Sr24Zr5PtO36 (space group P-3) by ML-HSE06 -> estimated band gap 4.29 eV
Cu₈Sr₇BaSb₁₆ (space group Cmmm, orthorhombic) by ML-HSE06 -> estimated band gap 0.00 eV
Sr₉Zn₄Si₂Pt₁₃ (space group R3̄m, rhombohedral) by ML-HSE06 -> estimated band gap 0.00 eV
Sb₂XeF₁₂ (space group P2₁, monoclinic) by ML-HSE06 -> estimated band gap 4.74 eV
MgIn₂S₄ (space group I4̄2d, tetragonal) by ML-HSE06 -> estimated band gap 2.83 eV
Mo₂AlTmO₈F₂ (space group P2₁/c, monoclinic) by ML-DD-RSH-CAM with spin-orbit coupling (remark: 4f levels left out) -> estimated band gap 7.24 eV
Zr₉Na₂C₆O₆ (space group I4/mmm, tetragonal) by ML-HSE06 -> estimated band gap 0.00 eV
In2Ga2SnTe4 (space group C2) by ML-HSE06 -> estimated band gap 1.24 eV
Mn2Tl10Ni3Cl25 (space group Cmce) by ML-HSE06 -> estimated band gap 1.40 eV
Sn₅SrS₆ (space group C2/m, monoclinic) by ML-HSE06 -> estimated band gap 0.57 eV
VNb₂YSe₆S₄ (space group R32, rhombohedral) by ML-HSE06 -> estimated band gap 0.73 eV
Ra₃OS₂ (space group P3̄m1, trigonal) by ML-HSE06 -> estimated band gap 3.08 eV